Machine-learning estimates, not calculations

{"formula": "4H-SiC", "sg": "#186", "case": "defect pair of a C self-interstitial and Na incorporated on the C sublattice (C_i–Na_C)", "xc": "ML-predicted DFT-HSE06", "remark": "shallow levels aren't counted", "transition level below conduction band (0/-1) [eV]": 0.75}